Estimates, from a fitted model

For each compound: ML-estimated shear modulus [GPa]; ML-estimated compression modulus [GPa]; ML-estimated characteristic Debye temperature [K]; ML-estimated energy of formation [eV/atom]
Er0.94Tb0.06Si1.67 (#191): 52 100 367 -0.66
K3Cd2BH10: 10.4 18 265 -0.20
BeTb2NaSb3: 26.0 46 214 -0.80
Fe2Zn3Ge3O12: 69 160 548 -1.9
SiGe2Mo5: 114 240 500 -0.26
InRh2Nd2: 31.5 90 215 -0.73
Al3Ag3Hg2Te8: 16.3 40 165 -0.35
Ge0.02P0.98: 20.1 24 332 -0.02
Sr1.7Ba0.3Zn7F18: 27.6 76 346 -3.0
MnSnH2C3O7 (P21/c): 16.7 34 315 -1.3
Ti3Al8GeC8: 121 170 740 -0.49
Rb2PbO2: 11.3 24 163 -1.4
In3.89C2.31N0.69: 51 100 294 0.41
TaCr2NbS8: 34.9 54 299 -1.0
Sc2Mn3Ge3O12 (Ia-3d): 70 160 550 -2.5